# Learned estimates of DFT results for known or invented materials

Task: estimate the ML-r2SCAN meta-GGA result for Cu2Pd3Sn6(130) [Cmcm, No. 63].
Answer: work function φ 4.43 eV

Q: What does ML-r2SCAN+rVV10 give for CuAsO3(001) [Pmma, No. 51]?
A: The work function φ is 5.20 eV.

Task: estimate the ML-r2SCAN meta-GGA result for the (001) surface of Mg2ZnGa [I4/mcm].
Answer: work function φ 3.93 eV

Task: estimate the ML-r2SCAN meta-GGA result for YAg10As2Pd10(-111) [P1, No. 1].
Answer: work function φ 4.49 eV